Compound  Symmetry  Theory  Highest phonon frequency [cm-1]
orthorhombic Ta6Fe3SiBi2  Fmmm, no. 69  ML-DFT (r2SCAN)  382